Machine-learning estimates, not calculations

formula  space group  case  theory  remark  result
ZrO2  P42/nmc  arsenic migration by the interstitial mechanism, tetragonal, charge +5  estimated r2SCAN  -  hopping barrier for long-range diffusion 2.62 eV
h-BN  P63/mmc  Mn substituting for B and the As-on-B substitution on neighbouring sites  ML-estimated HSE06  shallow levels aren't counted  transition level above valence band (+1/0) 2.99 eV
GaP  F-43m  migration of interstitial Pd, zinc-blende, charge 0  surrogate r2SCAN  -  energy barrier for diffusion (excluding formation) 0.48 eV
rhombohedral LaAlO3  -  one Mo atom in place of a host Al atom adjacent to substitutional F on the O site  estimated HSE06  -  pair binding energy (F_O(+1) + Mo_Al(+2) → F_O–Mo_Al(+3)) -0.33 eV
wurtzite BeO  -  Ga substituting for Be and N substituting for O side by side  ML-estimated HSE06  -  binding energy (positive if they attract) (Ga_Be(-1) + N_O(-1) → Ga_Be–N_O(-2)) -0.16 eV
α-Al2O3  R-3c  iron at an aluminum site paired with sulfur replacing an oxygen atom  surrogate HSE06  -  E_B (neutral) 0.61 eV
β-Si3N4  P63/m  one Zr atom in place of a host Si atom with one Mg atom in place of a host Si atom as its nearest neighbour  ML-estimated HSE06  shallow levels aren't counted  thermodynamic charge transition level (-1/-2) from the valence band 1.52 eV
4H-SiC  -  substitutional Se on the C site paired with a single Ag atom replacing Si at nearest-neighbour distance  surrogate HSE06  -  binding energy (positive if they attract) (Ag_Si(-3) + Se_C(+2) → Ag_Si–Se_C(-1)) 3.34 eV
orthorhombic Si2N2O  -  Cl_N-Y_Si pair  ML-HSE06  shallow levels aren't counted  thermodynamic charge transition level (-1/-3) from the valence band 6.27 eV
crystalline InGaZnO4, with Ga and Zn ordered in rows  -  nearest-neighbour configuration of substitutional W on the Zn site and one Ga atom in place of a host Zn atom  surrogate HSE06  -  binding energy (attraction positive) for Ga_Zn(+1) + W_Zn(+1) + e⁻ → Ga_Zn–W_Zn(+1) -0.21 eV
α-quartz SiO2  -  complex of As replacing a Si atom and a Be_i interstitial  surrogate HSE06  -  Fermi-level-dependent binding energy at the valence band's top -2.18 eV
bixbyite Y2O3  -  Ca_Y-Ga_Y complex  estimated HSE06  -  binding energy (positive if they attract) (Ca_Y(-1) + Ga_Y(+1) → Ca_Y–Ga_Y(0)) 0.52 eV
zinc-blende SiGe  F-43m  N substituting for Si beside Hf substituting for Ge, an ordered alloy  ML-HSE06  -  energy lowering upon pairing, Hf_Ge(0) + N_Si(-1) → Hf_Ge–N_Si(-1) 1.16 eV
bixbyite In2O3  -  magnesium on the indium site paired with a phosphorus atom occupying an oxygen site  ML-estimated HSE06  -  equilibrium binding energy at the host's own trapped hole's level 2.03 eV
ceria (CeO2)  Fm-3m  first-neighbour pair formed by the W_Ce substitutional defect and N at an interstitial site  ML-predicted HSE06  shallow levels aren't counted  transition level above valence band (0/-1) 3.24 eV
o-HfO2  Pca21  first-neighbour pair formed by substitutional As on the O site and an interstitial H atom  ML-estimated HSE06  -  pair binding energy at total charge 0 0.76 eV
β-Ga2O3  -  N atom occupying an O site next to an O atom at an interstitial site  surrogate HSE06  -  fixed-charge binding energy for N_O(-1) + O_i(-2) → N_O–O_i(-3) -0.59 eV
wurtzite ZnO  -  Hf on Zn's site next to interstitial H  ML-predicted HSE06  -  defect-pair binding energy for Hf_Zn(+2) + H_i(+1) → Hf_Zn–H_i(+3) -0.91 eV
zircon, ZrSiO4  -  S_O substitutional defect in the first coordination shell of the Na_Si substitutional defect  ML-HSE06  -  binding energy, neutral complex from neutral partners 3.72 eV
diamond cubic Si  -  complex of Au replacing a Si atom and interstitial Be  ML-HSE06  -  defect-pair binding energy for Au_Si(0) + Be_i(+1) → Au_Si–Be_i(+1) 1.35 eV
hafnon (HfSiO4)  -  nearest-neighbour configuration of O substituting for Hf and Lu substituting for Hf  ML-predicted HSE06  -  binding energy (positive if they attract) (Lu_Hf(-1) + O_Hf(-4) → Lu_Hf–O_Hf(-5)) -0.66 eV
zinc-blende AlAs  -  selenium in place of one arsenic atom paired with tungsten on the aluminum site  ML-HSE06  shallow levels aren't counted  transition level above valence band (0/-1) 2.05 eV
cubic diamond (C)  -  Mg on C's site next to Ti on C's site  ML-HSE06  shallow levels aren't counted  energy of the +2/+1 transition above the valence band top 0.46 eV
GaN  P63mc  P_N–V_N complex with charge -1, wurtzite  ML-predicted HSE06  -  migration barrier 4.43 eV